Estimated by a model fitted to DFT

zinc-blende ZnS (F-43m), W on Zn's site next to a vacancy of S by surrogate DFT-HSE06 (remark: shallow levels aren't counted) => trap level E_t − E_v (-/0) 2.74 eV
GaP (F-43m), Sb migration by the vacancy mechanism, zinc-blende, on Ga's site, paired with a vacancy of Ga, charge -1 by ML-predicted DFT-r2SCAN => migration barrier 2.35 eV
periclase (magnesium oxide), defect pair of a missing oxygen atom and an interstitial potassium atom by ML-DFT-HSE06 (remark: shallow levels aren't counted) => trap level E_t − E_v (0/+) 6.4 eV
sapphire (alumina), defect pair of antisite aluminum on the oxygen sublattice and zinc substituting for aluminum by estimated DFT-HSE06 (remark: shallow levels aren't counted) => trap level E_t − E_v (2+/4+) 2.78 eV
cubic yttrium oxide, defect pair of antimony substituting for yttrium and an interstitial hydrogen atom by surrogate DFT-HSE06 => pair binding energy (positive means attraction) for Sb_{Y}²⁺ + H_{i}⁺ ⇌ (Sb_{Y}-H_{i})³⁺ -0.27 eV
SnO2 (P42/mnm), C migration by the interstitial mechanism, rutile, charge 0 by ML-predicted DFT-HSE06 => migration barrier 1.88 eV
diamond-cubic germanium, defect pair of magnesium at a substitutional site and silicon at a substitutional site by estimated DFT-HSE06 => pair binding energy (positive means attraction) for Fermi energy at the conduction band edge -0.03 eV
HfSiO4 (hafnium silicate) (I41/amd), defect pair of germanium substituting for hafnium and an interstitial hydrogen atom by surrogate DFT-HSE06 => pair binding energy (positive means attraction) for Ge_{Hf}⁰ + H_{i}⁻ ⇌ (Ge_{Hf}-H_{i})⁻ 1.7 eV